AlGaN₂(100) [wurtzite (11-20)] with a CaS(100) overlayer was studied in ML-r2SCAN+rVV10 with HSE06 band edges, where its VBO (film relative to the substrate) equals 0.19 eV.
non-crystalline Fe₀.₆₇Co₀.₁₉P₀.₁₄ was studied in ML-r²SCAN (remark: a learned potential made the glass), where its density (d) equals 7.50 g/cc.
Within ML-r²SCAN, ZnIn in Pm-3m is found to have an electrical resistivity at 300 K of 8.0 uOhm cm.
Within ML-r²SCAN, ordered Al₂.₅Ga₂.₅B₆ in P2₁/c, #14 is found to have a mean linear CTE at 300 K of 10.7 ppm/°C.
Cl replacing O (ClO) in Pr₅Si₂O₈(SeO₃)₃F in P1̄, #2 was studied in ML-HSE06 (remark: further charges may be stable; 4f levels left out), where its (0/+1) level relative to the valence band maximum equals 2.56 eV.
glassy As₀.₄₇Se₀.₄Ga₀.₀₈Ge₀.₀₅ was studied in ML-r²SCAN (remark: a learned potential made the glass), where its static k value equals 13.2.
Within ML-r2SCAN+rVV10, Os(0001) on YVO4(100) (zircon structure) (remark: this method failed a lab check) is found to have an interfacial cleavage energy of 1.01 J/m^2.
Within ML-PBEsol, a neutral C vacancy in UTiC2 in R-3m (C-rich) is found to have a formation energy E_f of 1.56 eV.
Within ML-r²SCAN, the interface between IrSi and F-terminated diamond(001) is found to have an interface energy E_int of -2.20 J/m^2.
Within ML-PBEsol, NaLiYbNb₂O₇ in P3̄, #147 is found to have a K_0 of 90 GPa.
Within ML-r²SCAN, the (011) surface of Cs2Li2GeO4 in P-1 is found to have a VBM depth below vacuum of 3.54 eV.
a SrPd₂(100)/Ag₂ZnSnS₄(001) stack was studied in ML-r2SCAN+rVV10 with HSE06 band edges (remark: this method failed a lab check), where its Schottky barrier height for electrons equals 0.18 eV.